A fitted model's guesses for possibly hypothetical materials (not first-principles results):

[ML-r2SCAN] Ta4NbGe3 [Fm-3m]: specific heat at constant volume at 298 K = 0.183 J g⁻¹ K⁻¹
[ML-r2SCAN] Zn2PtO4 [P4122]: specific heat at constant volume at 298 K = 0.344 J g⁻¹ K⁻¹
[ML-r²SCAN+U+rVV10] ScOCl [Pmmn]: specific heat at constant volume at 298 K = 0.639 J g⁻¹ K⁻¹
[ML-r²SCAN+rVV10] K8HfAs4 [Fd-3m]: specific heat at constant volume at 298 K = 0.399 J g⁻¹ K⁻¹
[ML-r2SCAN] Zr3C4 [P4/mnc]: specific heat at constant volume at 298 K = 0.392 J g⁻¹ K⁻¹
[ML-r2SCAN] Hf2Nb2Pd [I4/mmm]: specific heat at constant volume at 298 K = 0.184 J g⁻¹ K⁻¹
[ML-r2SCAN] Li2ZrSe2S [Immm]: specific heat at constant volume at 298 K = 0.470 J g⁻¹ K⁻¹
[ML-r2SCAN] La4Cr2Cd4Sb2O19 [P-1]: specific heat at constant volume at 298 K = 0.374 J g⁻¹ K⁻¹